Surrogate-model predictions

Formula  Theory  Remark  Result
Ti₂InN(0001)/MgAu(111) interface  ML-estimated r2SCAN+rVV10  -  ideal work of separation (W_sep) 3.3 J/m2
Ga₄GeO₈(20-1)/InS(010) interface  ML-estimated r2SCAN+rVV10  -  ideal work of separation (W_sep) 0.92 J/m2
Te(10-10)/Mg₃Nb₆O₁₁(11-20) interface  ML-estimated r2SCAN+rVV10  -  ideal work of separation (W_sep) 1.46 J/m2
Ba₂OTe(001)/Cs₂SnCl₆(100) interface  ML-estimated r2SCAN+rVV10  -  ideal work of separation (W_sep) 0.21 J/m2
Ag(111) on YPO4(100) (zircon structure)  ML-estimated r2SCAN+rVV10  this method failed a lab check: a work of adhesion's change between two substrates  separation work 0.66 J/m2
Pb(001)/V-terminated V₃Si(001)  ML-estimated r2SCAN+rVV10  this method has passed no lab check, and failed one on pairs that react  separation work 2.03 J/m2
LiPb(10-11)/GaAs(100) interface  ML-estimated r2SCAN+rVV10  this method failed a lab check: work of separation  ideal work of separation (W_sep) 1.26 J/m2
Ir(001) on Ta2C(01−11) (anti-CdI2 structure)  ML-estimated r2SCAN+rVV10  this method has passed no lab check, and failed one on pairs that react  separation work 5.4 J/m2
Nb₄AlC₃(0001)/Xe(111) interface  ML-estimated r2SCAN+rVV10  this method failed a lab check: work of separation  ideal work of separation (W_sep) 0.26 J/m2
Mo₃Al₂C(110)/Nb₃Al₂C(110) interface  ML-estimated r2SCAN+rVV10  -  ideal work of separation (W_sep) 5.08 J/m2
MoC(10-10)/Rb₂HgO₂(001) interface  ML-estimated r2SCAN+rVV10  this method failed a lab check: work of separation  ideal work of separation (W_sep) 0.43 J/m2
Pm-3m HoHg(111) on Fm-3m TbTe(100)  ML-estimated r2SCAN+rVV10  -  ideal work of separation (W_sep) 1.43 J/m2